Machine-learning estimates, not calculations

cubic VRh₃(111)/trigonal SrZn₂P₂(0001) junction by estimated r2SCAN+rVV10 (remark: this method failed a lab check: work of separation) → work of separation (WoS) 2.41 J/m²
cubic ZrB₁₂(111)/W(111) [Im-3m] junction by estimated r2SCAN+rVV10 → work of separation (WoS) 5.57 J/m²
orthorhombic CrB(111)/cubic TbAs(100) junction by estimated r2SCAN+rVV10 → work of separation (WoS) 2.02 J/m²
TiO₂(110) [P4₂/mnm]/tetragonal Ba₂ZrO₄(110) junction by estimated r2SCAN+rVV10 → work of separation (WoS) 1.58 J/m²
cubic Ba₃SnO(100)/cubic Li(100) junction by estimated r2SCAN+rVV10 → work of separation (WoS) 1.09 J/m²
Cm ScAl3N4(010) [wurtzite (11-20)] on Pnnm FeP2(010) by estimated r2SCAN+rVV10 → work of separation (WoS) 2.05 J/m²
cubic HfIr₃(100)/cubic CuS₂(100) junction by estimated r2SCAN+rVV10 → work of separation (WoS) 3.58 J/m²
cubic NdHg(110)/cubic Tm₂O₃(110) junction by estimated r2SCAN+rVV10 (remark: this method failed a lab check: work of separation) → work of separation (WoS) 2.3 J/m²
cubic Cu₃Au(100)/hexagonal YB₂(10-11) junction by estimated r2SCAN+rVV10 → work of separation (WoS) 3.23 J/m²
orthorhombic CuSe₂(001)/orthorhombic YGe(001) junction by estimated r2SCAN+rVV10 → work of separation (WoS) 2.21 J/m²
tetragonal TiH₂(112)/trigonal Ni₂In₃(10-10) junction by estimated r2SCAN+rVV10 → work of separation (WoS) 2.63 J/m²
cubic LaSe(100)/orthorhombic SiS₂(010) junction by estimated r2SCAN+rVV10 (remark: this method failed a lab check: work of separation) → work of separation (WoS) 0.4 J/m²
orthorhombic ThSe₂(100)/cubic KMgF₃(100) junction by estimated r2SCAN+rVV10 → work of separation (WoS) 0.22 J/m²
orthorhombic CoB(001)/hexagonal Ti₃SiC₂(0001) junction by estimated r2SCAN+rVV10 → work of separation (WoS) 5.95 J/m²
cubic Sc₃InN(100)/monoclinic Co₂Al₉(001) junction by estimated r2SCAN+rVV10 → work of separation (WoS) 2.99 J/m²
hexagonal Ti₃Al(0001)/orthorhombic Ge₂ON₂(100) junction by estimated r2SCAN+rVV10 (remark: this method failed a lab check: work of separation) → work of separation (WoS) 4.07 J/m²
tetragonal MnPt(110)/tetragonal CoSn₂(110) junction by estimated r2SCAN+rVV10 → work of separation (WoS) 2.59 J/m²
orthorhombic RuB₂(001)/hexagonal Cd(10-10) junction by estimated r2SCAN+rVV10 → work of separation (WoS) 2.94 J/m²
P42/mnm IrO2(100) on F-43m BN(110) by estimated r2SCAN+rVV10 (remark: this method failed a lab check: work of separation) → work of separation (WoS) 1.32 J/m²
Cmcm HfGe2(010) on Fdd2 Ag2O3(010) by estimated r2SCAN+rVV10 (remark: this method failed a lab check: work of separation) → work of separation (WoS) 9.25 J/m²
CuZn(110) deposited on MoN-terminated MoN(11−20) (δ-MoN structure) by estimated r2SCAN+rVV10 (remark: this method has passed no lab check, and failed one on pairs that react) → interfacial cleavage energy 2.63 J/m²
cubic Au(100)/monoclinic MoTe₂(001) junction by estimated r2SCAN+rVV10 → work of separation (WoS) 1.03 J/m²
Sr(111) deposited on Al₂O₃(0001) (corundum structure) by estimated r2SCAN+rVV10 (remark: this method failed a lab check: a work of adhesion's change between two substrates) → interfacial cleavage energy 1.54 J/m²
cubic V₃Si(100)/cubic VIr₃(111) junction by estimated r2SCAN+rVV10 → work of separation (WoS) 5.27 J/m²
cubic HoHg(100)/orthorhombic SiSe₂(110) junction by estimated r2SCAN+rVV10 (remark: this method failed a lab check: work of separation) → work of separation (WoS) 2.44 J/m²
rhombohedral Ni₃C(10-14)/orthorhombic Ba₂ZnAs₂(010) junction by estimated r2SCAN+rVV10 (remark: this method failed a lab check: work of separation) → work of separation (WoS) 1.78 J/m²
orthorhombic Pd₃Te₂(010)/tetragonal Cr₅B₃(001) junction by estimated r2SCAN+rVV10 → work of separation (WoS) 3.8 J/m²
cubic Cs(110)/rhombohedral MnTiO₃(0001) junction by estimated r2SCAN+rVV10 (remark: this method failed a lab check: work of separation) → work of separation (WoS) 1 J/m²
Ga(010) deposited on B-terminated MgB₂(10−14) (aluminium diboride structure) by estimated r2SCAN+rVV10 (remark: this method has passed no lab check, and failed one on pairs that react) → interfacial cleavage energy 1.76 J/m²
tetragonal HfSiS(001)/monoclinic NdB₃O₆(10-1) junction by estimated r2SCAN+rVV10 (remark: this method failed a lab check: work of separation) → work of separation (WoS) 0.44 J/m²
trigonal Ta₂N(0001)/rhombohedral PrAlO₃(0001) junction by estimated r2SCAN+rVV10 (remark: this method failed a lab check: work of separation) → work of separation (WoS) 2.24 J/m²
trigonal PdTe₂(0001)/hexagonal Na₃Sb(10-10) junction by estimated r2SCAN+rVV10 (remark: this method failed a lab check: work of separation) → work of separation (WoS) 0.53 J/m²